Learned estimates of DFT results for materials that may not exist.

| crystal | functional | remark | result |
|---|---|---|---|
| interface of AgNbO3 with PbSnO3 (substrate: Ca0.5Pb0.5Sn0.5Ti0.5O3(001)) | an ML model of a dielectric-dependent hybrid+SOC | this method failed a lab check | conduction band step from AgNbO3 to PbSnO3 0.76 eV |
| interface of β-(AlxGa1−x)2O3 (x = 0.125) with β-(AlxSc1−x)2O3 (x = 0.75) (substrate: β-In0.25Ga1.75O3(001)) | an ML model of a dielectric-dependent hybrid+SOC | this method failed a lab check | conduction band step from β-Al0.25Ga1.75O3 to β-Al1.5Sc0.5O3 1.45 eV |
| Ba0.5Pb0.5TiO3/La0.5Bi0.5GaO3 on SrTiO3(001) | an ML model of a dielectric-dependent hybrid+SOC | this method failed a lab check | conduction band step from Ba0.5Pb0.5TiO3 to La0.5Bi0.5GaO3 1.30 eV |
| interface of Ba0.5Ca0.5Hf0.25Ti0.75O3 with BiAlO3 (substrate: LaScO3(001)) | an ML model of a dielectric-dependent hybrid+SOC | this method failed a lab check | conduction band step from Ba0.5Ca0.5Hf0.25Ti0.75O3 to BiAlO3 -0.27 eV |
| interface of NaNbO3 with Ba0.5Sr0.5Sn0.5Ti0.5O3 (substrate: SrTiO3(001)) | an ML model of a dielectric-dependent hybrid+SOC | this method failed a lab check | conduction band step from NaNbO3 to Ba0.5Sr0.5Sn0.5Ti0.5O3 1.63 eV |
| interface of CaxPb1−xZrO3 (x = 0.5) with AgTaO3 (substrate: KNbO3(001)) | an ML model of a dielectric-dependent hybrid+SOC | this method failed a lab check | conduction band step from Ca0.5Pb0.5ZrO3 to AgTaO3 -1.65 eV |
| interface of SrTixSn1−xO3 (x = 0.25) with K0.5Ag0.5Nb0.75Sb0.25O3 (substrate: LaScO3(001)) | an ML model of a dielectric-dependent hybrid+SOC | this method failed a lab check | conduction band step from SrTi0.25Sn0.75O3 to K0.5Ag0.5Nb0.75Sb0.25O3 -1.62 eV |
| interface of KTaO3 with AgNbO3 (substrate: PrScO3(001)) | an ML model of a dielectric-dependent hybrid+SOC | this method failed a lab check | conduction band step from KTaO3 to AgNbO3 -0.64 eV |
| interface of PbTiO3 with NaNbO3 (substrate: GdScO3(001)) | an ML model of a dielectric-dependent hybrid+SOC | this method failed a lab check | conduction band step from PbTiO3 to NaNbO3 -0.24 eV |
| interface of β-Ga2O3 with β-(AlxGa1−x)2O3 (x = 0.625) (substrate: β-Al0.25In0.25Ga1.5O3(001)) | an ML model of a dielectric-dependent hybrid+SOC | this method failed a lab check | conduction band step from β-Ga2O3 to β-Al1.25Ga0.75O3 1.06 eV |
| interface of SrHfxGe1−xO3 (x = 0.25) with AgNbxSb1−xO3 (x = 0.75) (substrate: BiScO3(001)) | an ML model of a dielectric-dependent hybrid+SOC | this method failed a lab check | conduction band step from SrHf0.25Ge0.75O3 to AgNb0.75Sb0.25O3 -1.16 eV |
| β-Al0.75In0.5Ga0.75O3/β-Ga2O3 on β-Al0.25In0.25Ga1.5O3(001) | an ML model of a dielectric-dependent hybrid+SOC | this method failed a lab check | conduction band step from β-Al0.75In0.5Ga0.75O3 to β-Ga2O3 -0.11 eV |